Estimates, from a fitted model

# ML-estimated band gap [eV]; ML-estimated Debye temperature Θ_D [K]; ML-estimated low-frequency dielectric constant; ML-estimated temperature of fusion [kelvin]; ML-estimated Young's modulus [GPa]
sodium holmium telluride NaHoTe₂ 2.2 190 14 1576 48.4
hafnium titanium selenide Hf₀.₄Ti₀.₆Se₂ 0.24 210 60 1445 56
Cs2.94Na0.06As 0.9 110 13 760 13.3
K₀.₀₅Cs₀.₉₅SmCdSe₃ 2.5 160 12 1385 36.1
lutetium praseodymium vanadium oxide Lu₀.₈₈Pr₀.₁₂VO₄ 3.6 400 11 2015 140
RuP₁.₈Si₀.₂ 0.8 590 24 1644 301
Zn₇Rb₂Si₂Se₂S₁₀ 3.5 270 9 1331 55
sodium zirconium titanium chloride NaZr₂TiCl₁₁ 2.1 200 6.6 703 23.8
MnSrSi₂O₆ 5.1 500 8 1517 128
cesium lithium oxide CsLi₃O₂ 4.5 340 11 1105 54
Cd₀.₉₈Sb₀.₀₂O 2.6 340 18 1593 122
ClCsI₈In₂Pb 2.5 100 9 610 14.9
Al3CuTe2Se2 2.2 250 9 1286 57
Na2ZnSn2Se6 2.1 170 10 852 26.4
Ba₄Sb₃Se₀.₅₄S₇.₄₆Cl 2.0 210 18 1198 43.6
BaGa₂Ge₀.₆Si₀.₄Se₆ 2.5 220 12 1173 51